Surrogate-model predictions

1. Pt<sub>3</sub>Sn(111)/SnO(001) (litharge structure): ML-predicted r2SCAN+rVV10 (remark: this method failed a lab check: a work of adhesion's change between two substrates) work of separation 1.5 J/m²
2. CuZn(110) on TiO2(101) (anatase structure): ML-predicted r2SCAN+rVV10 (remark: this method failed a lab check: a work of adhesion's change between two substrates) work of separation 0.76 J/m²
3. film of Pbcn Mo<sub>2</sub>C(010) on Pm-3m CsPbBr<sub>3</sub>(110): ML-predicted r2SCAN+rVV10 (remark: this method failed a lab check: work of separation) work of separation 1.22 J/m²
4. film of Cmcm HfGe<sub>2</sub>(010) on P6<sub>3</sub>/mmc Ti<sub>3</sub>SiC<sub>2</sub>(0001): ML-predicted r2SCAN+rVV10 work of separation 4.73 J/m²
5. film of Immm Nb<sub>3</sub>B<sub>4</sub>(001) on Fm-3m Ir(110): ML-predicted r2SCAN+rVV10 work of separation 5.46 J/m²
6. Pn-3m SiC2N4(110) on F-43m SiGe(110): ML-predicted r2SCAN+rVV10 work of separation 0.88 J/m²
7. film of Cmcm VB(001) on Cmcm TiSi<sub>2</sub>(001): ML-predicted r2SCAN+rVV10 work of separation 4.16 J/m²
8. film of I4/m Ba<sub>2</sub>CaWO<sub>6</sub>(110) on Cmce Ba<sub>2</sub>PdF<sub>6</sub>(100): ML-predicted r2SCAN+rVV10 work of separation 1.28 J/m²
9. R-3m RbDyO2(10-14) on Fm-3m SrS(100): ML-predicted r2SCAN+rVV10 work of separation 0.47 J/m²
10. film of Fm-3m Yb(110) on I4/mmm OsAl<sub>2</sub>(001): ML-predicted r2SCAN+rVV10 (remark: this method failed a lab check: work of separation) work of separation 1.85 J/m²
11. film of Fm-3m Ir(100) on Pnnm PtGe<sub>2</sub>(110): ML-predicted r2SCAN+rVV10 work of separation 3.9 J/m²
12. film of Pm-3m HoHg(111) on P6<sub>3</sub>/mmc MoTe<sub>2</sub>(0001): ML-predicted r2SCAN+rVV10 (remark: this method failed a lab check: work of separation) work of separation 1.26 J/m²
13. film of P4/mmm FePt(101) on I4/mmm BaO<sub>2</sub>(001): ML-predicted r2SCAN+rVV10 (remark: this method failed a lab check: work of separation) work of separation 0.59 J/m²
14. P6/mmm NbAu2(10-10) on Pm-3m HfIr3(100): ML-predicted r2SCAN+rVV10 work of separation 6.47 J/m²
15. film of I4<sub>1</sub>/amd Sn(101) on R-3m SrNiF<sub>6</sub>(11-20): ML-predicted r2SCAN+rVV10 (remark: this method failed a lab check: work of separation) work of separation 1.91 J/m²
16. film of Pmn2<sub>1</sub> AgCd<sub>2</sub>GaS<sub>4</sub>(100) on F-43m BN(110): ML-predicted r2SCAN+rVV10 work of separation 0.41 J/m²
17. Fm-3m SrTe(100) on P63/mmc BaNiO3(11-20): ML-predicted r2SCAN+rVV10 work of separation 0.88 J/m²
18. film of I4/mcm Mo<sub>2</sub>B(101) on P6<sub>3</sub>/mmc Ti(10-10): ML-predicted r2SCAN+rVV10 work of separation 5.27 J/m²
19. Rh(001) on TiC(001) (rock salt structure): ML-predicted r2SCAN+rVV10 (remark: this method has passed no lab check, and failed one on pairs that react) work of separation 3.8 J/m²
20. film of Fd-3m MgAl<sub>2</sub>O<sub>4</sub>(110) on P-3m1 Cs<sub>2</sub>PtC<sub>2</sub>(10-10): ML-predicted r2SCAN+rVV10 work of separation 0.52 J/m²
21. film of Pm-3m Sc<sub>3</sub>InN(110) on P4/nmm TaMoN(001): ML-predicted r2SCAN+rVV10 work of separation 1.77 J/m²
22. film of Fd-3m YNi<sub>2</sub>(111) on Pm-3m TbHg(100): ML-predicted r2SCAN+rVV10 work of separation 3.08 J/m²
23. film of R-3m LiPb(11-20) on R-3c Ni<sub>3</sub>C(01-12): ML-predicted r2SCAN+rVV10 work of separation 2.44 J/m²
24. film of Pm-3m HoMg(100) on I4/mmm Sr<sub>2</sub>TiO<sub>4</sub>(001): ML-predicted r2SCAN+rVV10 (remark: this method failed a lab check: work of separation) work of separation 2.37 J/m²
25. film of R32 Ni<sub>3</sub>Se<sub>2</sub>(10-11) on I4/mmm Ba<sub>2</sub>ZnN<sub>2</sub>(001): ML-predicted r2SCAN+rVV10 (remark: this method failed a lab check: work of separation) work of separation 0.94 J/m²
26. film of P4/mmm TiAlN<sub>2</sub>(001) [rock salt (100)] on Fm-3m TbTe(100): ML-predicted r2SCAN+rVV10 work of separation 1.14 J/m²
27. film of Fm-3m Au(100) on I4/mmm WSi<sub>2</sub>(101): ML-predicted r2SCAN+rVV10 work of separation 2.81 J/m²
28. film of Immm Ti<sub>3</sub>B<sub>4</sub>(001) on I4<sub>1</sub>/amd ScVO<sub>4</sub>(100): ML-predicted r2SCAN+rVV10 (remark: this method failed a lab check: work of separation) work of separation 2.25 J/m²
29. film of P4/nmm HfSiS(001) on I4<sub>1</sub>md NbP(001): ML-predicted r2SCAN+rVV10 work of separation 2.33 J/m²
30. Fm-3m Pt(111) on Pm-3m SrZrO3(100): ML-predicted r2SCAN+rVV10 (remark: this method failed a lab check: work of separation) work of separation 1.6 J/m²
31. film of P6/mmm SrPd<sub>5</sub>(10-10) on Cmc2<sub>1</sub> BaMgF<sub>4</sub>(010): ML-predicted r2SCAN+rVV10 (remark: this method failed a lab check: work of separation) work of separation 0.57 J/m²
32. film of I4/mcm Ta<sub>2</sub>Si(211) on P4/nmm BaHCl(001): ML-predicted r2SCAN+rVV10 (remark: this method failed a lab check: work of separation) work of separation 0.67 J/m²